ML-r²SCAN gives Au5Ga4Sn (I-4, No. 82) an interband ε2 (0.75 eV) of 92.